- gold(III) oxide in Fdd2, No. 43, (110) slab: ML-r2SCAN+rVV10 γ_surf 1.39 J m-2
- Ca₃Mg₂Au₄ in C2/m, No. 12: ML-r²SCAN shear modulus 19.4 GPa
- Ge₆Pd₂Pt₁₅S₃₂ in Pbam, No. 55: ML-r²SCAN electronic dielectric constant 11.6
- BaAu₂SnSe₄ in P-42₁c, No. 114: ML-r²SCAN (remark: without LO-TO splitting) highest optical phonon frequency at Γ 237 cm-1
- Co(0001)/B-terminated VB₂(0001): ML-r2SCAN+rVV10 (remark: this method failed a lab check) interfacial cleavage energy 4.49 J m-2
- β-InGaO3/β-Al0.5In0.25Ga1.25O3 on β-Al1.5In0.25Ga0.25O3(−201): an ML model of a dielectric-dependent hybrid + SOC (remark: this method failed a lab check) valence band step from β-Al₀.₅In₀.₂₅Ga₁.₂₅O₃ to β-InGaO₃ 0.38 eV
- amorphous Sb32Se44Te24: ML-r2SCAN with HSE06's shift (remark: a learned potential made the glass; this method failed a lab check) estimated E_Tauc 0.94 eV
- Ru₃Ga in contact with a-Al₂O₃: ML-r²SCAN (remark: a learned potential made the glass) rigid work of separation 1.19 J m-2
- Ga₂SnO₂ in I4/mmm, No. 139, Ga_Sn + Sn_Ga antisite pair, charge: 0: ML-r²SCAN energy cost of swapping two nearby atoms 1.16 eV
- MgGeF6 in R-3: ML-HSE06 estimated Eg 8.82 eV
- Li3NiO3 in Pnnm: ML-r2SCAN+U incompressibility 84 GPa
- SrLu₈Cu₂O₁₆ in Fdd2, No. 43: ML-r²SCAN incompressibility 145 GPa